According to ML-DFT (r2SCAN), a dilute Al solute in Hf in P6/mmm has a dissolution energy from the elemental solute of -0.53 eV. According to ML-DFT (r2SCAN), an isolated S solute atom in body-centered cubic niobium metal has a dissolution energy from the elemental solute of -0.95 eV. According to ML-DFT (r2SCAN), a dilute Ru solute in Ir in Fm-3m has a dissolution energy from the elemental solute of -0.16 eV. According to ML-DFT (r2SCAN), an isolated Zr solute atom in tin in Im-3m, cubic has a dissolution energy from the elemental solute of 0.14 eV. According to ML-DFT (r2SCAN), a dilute Ge solute in W in Pm-3n has a dissolution energy from the elemental solute of 0.83 eV. According to ML-DFT (r2SCAN), an isolated Ba solute atom in zirconium in P6/mmm, hexagonal has a dissolution energy from the elemental solute of 2.39 eV. At the ML-r2SCAN+rVV10 level, an isolated Y solute atom in carbon in P63/mmc, hexagonal shows a dissolution energy from the elemental solute of 6.16 eV.